Estimated by a model fitted to DFT

* F-43m SiGe(110) on P21/m ZrSe3(001): ML-estimated r2SCAN+rVV10 interfacial work of separation 0.5 J m-2
* CuAlTe2 (110) [I-42d] with a NiAs (10-11) [P6_3/mmc] overlayer: ML-estimated r2SCAN+rVV10 (remark: this method failed a lab check: work of separation) interfacial work of separation 1.1 J m-2